| crystal | symmetry | system | functional | remark | result |
|---|---|---|---|---|---|
| Sr3Se2S | P-3m1, no. 164 | - | ML-r2SCAN and r2SCAN+rVV10 | - | optical dielectric constant 4.6 |
| Rb3Sr6Bi2Au3I12 | P21/m, no. 11 | - | ML-r2SCAN+rVV10 | - | effective mass of a hole (m*_h) 0.8 mₑ |
| a-Al0.5Sc0.5O0.91N0.39 gate dielectric on ML WSe2 | - | - | ML-r2SCAN with hybrid band edges | a learned potential made the glass; this method failed a lab check | electron tunneling barrier 1.7 eV |
| Al2Te2S | P41 | - | ML-HSE06 | - | predicted band-gap energy 2.9 eV |
| LiRhP2O7 | P21, no. 4 | (10-1) surface, from the bulk band edges | ML-HSE06 | - | ionisation energy 7.9 eV |
| amorphous SiO2/HfO2 interface modified by an oxide layer of 50 at.% Ho and 50 at.% Lu on a cation basis | - | - | ML-r2SCAN | a learned potential made the glass; this method failed a lab check; the HfO2 is largely crystalline | ΔV_th -0.29 V |
| NbVMn2 | P4/mmm, no. 123 | - | ML-r2SCAN | - | ΔE_f -0.1 eV/atom |
| K4Sc3AlO8 | Pna21, no. 33 | - | ML-HSE06 | - | ΔE_f -2.7 eV/atom |